Output of a DFT surrogate (not simulated directly)

[ML-GGA-PBEsol] tetragonal Au-Mn-Ga compound Au2MnGa in P4/mmm, No. 123: ρ(300 K) = 18.7 uOhm cm
[ML-r²SCAN] tetragonal dysprosium cobalt boride DyCoB in P4/nmm, No. 129: ρ(300 K) = 29.8 uOhm cm
[ML-PBEsol+SOC] hexagonal Be-Pt-Cu-Al compound Be3PtCu2Al3 in P-62m, No. 189: ρ(300 K) = 13.4 uOhm cm
[ML-r²SCAN] tetragonal titanium tantalum carbide TiTaC2 in P4/mmm, No. 123: ρ(300 K) = 14.9 uOhm cm